Approximate values from a learned model for materials that may not exist (not first-principles results):

[ML-r²SCAN] bcc ruthenium metal, isolated Fe solute atom: heat of solution ΔH_sol from the pure element = 0.10 eV
[ML-r²SCAN] Al4AsP3 [I-42m], (110) surface: γ_surf = 1.00 J m⁻²
[ML-r²SCAN] Bi2Ca2O12SrTl4 [No. 8]: B0 = 101 GPa
[ML-HSE] BaGe7N10 [Pc], interstitial N (remark: further charges may be stable): E(−/0) - E_VBM = 2.56 eV
[ML-HSE] Sr2FePdN [P4/mmm]: predicted Eg = 0.00 eV
[ML-r2SCAN with hybrid band edges] a-Ta0.7Ca0.3O2.05/single-layer molybdenum diselenide interface (remark: a learned potential made the glass; this method failed a lab check): electron tunneling barrier = 1.47 eV
[ML-r²SCAN] Al2O [P-3m1]: formation energy per atom = -1.53 eV per atom
[ML-r²SCAN] Ca7CdGa16O32 [P-43m]: formation energy per atom = -2.39 eV per atom
[ML-r²SCAN] FeNiSi8Sn2 [No. 11]: ωp = 2.54 eV
[ML-r2SCAN and r2SCAN+rVV10] Ba5Cd2Hg4Te11 [No. 47]: ε(0) = 18.7
[ML-DFT-LDA] LiAu3Ga [P213], (201) surface: γ_surf = 1.09 J m⁻²
[ML-r²SCAN] As2Ir2Sr [No. 139], (001) facet: γ_surf = 0.58 J m⁻²
[ML-r2SCAN+rVV10 with HSE06 band edges] tetragonal yttrium disilicide (001) deposited on monoclinic zirconium molybdate (001) (remark: this method failed a lab check): n-SBH = 0.39 eV
[ML-r²SCAN] zinc silicon nitride [No. 26]: ε(0) = 9.2
[ML-r²SCAN] Cs2Ge3O9Sn [No. 176], (10-10) facet: ionization potential (IP) = 6.04 eV
[ML-r2SCAN+rVV10 with HSE06 band edges] Cd2SeTe2Zn [No. 36], Li atom occupying a Zn lattice site (Li(Zn)) (remark: further charges may be stable): E(−/0) - E_VBM = 0.05 eV